formula & space group & method & remark & result \\
\hline
AlAs₀.₆₂₅P₀.₃₇₅/In₀.₆₈₇₅Ga₀.₃₁₂₅P, strained to InP (110) & - & ML-HSE06 + spin-orbit coupling & this method failed a lab check & hole barrier from AlAs₀.₆₂₅P₀.₃₇₅ into In₀.₆₈₇₅Ga₀.₃₁₂₅P -0.10 eV \\
Au₅Ag₂Al₆Y₁₅ & C2/c, monoclinic & ML-r²SCAN & - & shear modulus G 32.3 GPa \\